Approximate values from a learned model:

1. Ba2 Pd9 Zr1 [P4/mmm, no. 123]: ML-r²SCAN predicted band gap 0.00 eV
2. Ba8 F23 Li6 N1 Zn2 (105) [I4/mmm, no. 139]: ML-r²SCAN ionization potential 3.27 eV
3. amorphous Hf56Y29In15 oxide: ML-r²SCAN+rVV10 (remark: a learned potential made the glass) E-modulus 131 GPa
4. amorphous Ge15As6Se71Te8: an ML model of a learned potential mass density (ρ) 4.19 g/cm^3
5. Fe5 Mg5 Sc6 Zn4 [I4/mmm, no. 139]: ML-r²SCAN predicted band gap 0.00 eV
6. O6 Pu1 Rb2 Tl3 [C2/m, no. 12]: ML-r²SCAN+U effective hole mass 1.29 m_e
7. Ag1 Li1 N2 Sr2 [P4_2/mnm, no. 136]: ML-r²SCAN and HSE06 ε_inf 5.93
8. hexagonal Mg (10-10)/tetragonal CuInSe2 (110) interface, lattice match 2: ML-r²SCAN+rVV10 (remark: this method failed a lab check) work of separation (WoS) 1.07 J/m2
9. As15 Ca1 S2 Y24 (0001) [P3, no. 143]: ML-r²SCAN+rVV10 E_surf 1.10 J/m2
10. Ag1 Au2 Li2 Y1 (001) [P4/mmm, no. 123]: ML-PBEsol E_surf 0.99 J/m2
11. Al1 Se2 [P1, no. 1], substitutional phosphorus impurity at the selenium site: ML-r²SCAN+rVV10 with HSE06 band edges (remark: further charges may be stable) (0/1−) CTL above the VBM 0.90 eV
12. Mg1 O3 Se1 [Pnma, no. 62], substitutional copper impurity at the magnesium site, at the chemical potential limit most favorable to the defect: ML-r²SCAN with HSE06 band edges (remark: further charges may be stable) defect formation energy with EF halfway between the VBM and CBM 0.42 eV
13. Ir1 Rh2 S6 [C2/m, no. 12]: ML-PBEsol G-modulus 78 GPa
14. Ag (001) on a SrMoO4 (001) substrate: ML-r²SCAN+rVV10 with HSE06 band edges electron Schottky barrier 0.81 eV
15. Fm-3m Al(100) on I4/mcm Mo5Ge3(100): ML-r²SCAN+rVV10 (remark: this method failed a lab check) work of separation (WoS) 2.76 J/m2
16. La (001) on a CaWO4 (001) substrate: ML-r²SCAN+rVV10 (remark: this method failed a lab check) interfacial cleavage energy 1.51 J/m2
17. Co (0001) on a LiGaO2 (100) substrate: ML-r²SCAN+rVV10 with HSE06 band edges electron Schottky barrier 1.72 eV
18. Ta3Hf/Al2O3: ML-r²SCAN (remark: a learned potential made the glass) unrelaxed work of separation 3.41 J/m2
19. In14Ga13Sn2P27 [Pm], Sn migration by the vacancy mechanism, charge: 3, path: the easiest: ML-HSE06 on a learned potential's paths activation energy for migration 2.03 eV
20. Cr2 Fe1 O16 Sc2 Ti5 [P2_1/c, no. 14]: ML-r²SCAN+U and HSE06 εs 25.0
21. Ag1 Pd1 Sc4 [F-43m, no. 216]: ML-r²SCAN G-modulus 27.7 GPa
22. Li1 S5 Se3 Tl4 Y1 [R3m, no. 160]: ML-r²SCAN+rVV10 bulk elastic modulus 43.1 GPa
23. Ca3 O5 Zn2 [C2/m, no. 12], iron interstitial: an ML model of the study of a defect (r²SCAN, against HSE06's band edges, with one trapped carrier's self-interaction removed) (remark: further charges may be stable) mid-gap defect formation energy in the most favourable chemical-potential limit 2.48 eV
24. Mg5TiAg2SnPd [Aea2]: ML-r²SCAN G-modulus 31.4 GPa